A fitted model's guesses for known or invented materials

With ML-r2SCAN on a learned potential's paths, we obtain for C migration by the vacancy mechanism in TaNb5C6 in C2/m (path: the easiest) an activation barrier for hopping of 3.25 eV.
Calculations on Sc3PtCu2 intermetallic in P-3m1 with ML-DFT-r2SCAN yield a compression modulus of 113 GPa.
Calculations on TaNiC (tantalum nickel carbide) in P-62m with ML-DFT-r2SCAN yield a ħω_p of 3.23 eV.
With ML-DFT-r2SCAN, we obtain for AlMo(PO4)3 in P21/c an average lattice thermal conductivity κ_L at 300 K without isotope scattering (Boltzmann transport equation, r2SCAN) of 2.25 W/(m·K).
With ML-r2SCAN with HSE06 band edges, we obtain for a Sb dopant on a S site (Sb_S) in RbPt2S3 (rubidium platinum sulfide) in R-3m (in the growth regime where the defect forms most readily) (remark: further charges may be stable) a defect formation enthalpy with the Fermi energy at midgap of 1.45 eV.
With ML-r2SCAN+rVV10, we obtain for Cs and Te on each other's sites in GeCsTe3 in P-31m (charge: 0) an antisite pair formation energy (nearby sites) of 2.03 eV.
Calculations on a H interstitial (H_i) in trirutile-type MgBi2O6 with ML-DD-RSH-CAM (remark: further charges may be stable) yield a (+/0) donor level above the valence band of 1.74 eV.
Calculations on Co2IrPdCu2Al2 in P-4m2 with ML-DFT-r2SCAN yield a compression modulus of 186 GPa.
With ML-r2SCAN+rVV10 with HSE06 band edges, we obtain for a Cr dopant on a Zn site (Cr_Zn) in MgMn2ZnSe4 (magnesium manganese zinc selenide) in P4_2/nmc (in the growth regime where the defect forms most readily) (remark: further charges may be stable) a defect formation enthalpy with the Fermi energy at midgap of 0.95 eV.
Calculations on β-Al1.5Ga0.5O3/β-Al0.25In0.25Ga1.5O3 on β-Al0.5Ga1.5O3(−201) with an ML model of a dielectric-dependent hybrid+SOC (remark: this method failed a lab check) yield a valence band offset ΔE_v (positive if lower in β-Al0.25In0.25Ga1.5O3) of -0.53 eV.
Calculations on Al14W6La2BaTe2(0001) in R-3m with an ML model of the study of adsorption in HSE06+D4 (starting from r2SCAN's structures) yield an energy of adsorption of OH from the D4-corrected HSE06 hybrid functional of -0.73 eV.
Calculations on a Li dopant on a Sr site (Li_Sr) in Sr7ZrB6O18 in R-3 with ML-DD-RSH-CAM (remark: further charges may be stable) yield a (0/-) acceptor level above the valence band of 2.53 eV.
With ML-r2SCAN with HSE06 band edges, we obtain for TiPt8 on In2AsP(001) (remark: this method failed a lab check) an n-type barrier height of 0.05 eV.
With ML-r2SCAN+rVV10 with HSE06 band edges, we obtain for the Ir (110)–1L phosphorene interface (remark: this method failed a lab check) an n-type barrier height of 0.52 eV.
Calculations on Ta4Ni2C (tantalum nickel carbide) in Fd-3m with ML-r2SCAN, quasi-harmonic to first order yield a mean linear thermal expansion coefficient at 300 K from r2SCAN of 6.3 ×10⁻⁶ K⁻¹.
Calculations on a Li dopant on a Cd site (Li_Cd) in stannite-type SnCdCu2Te4 with ML-r2SCAN+rVV10 with HSE06 band edges (remark: further charges may be stable) yield a (0/-) acceptor level above the valence band of 0.03 eV.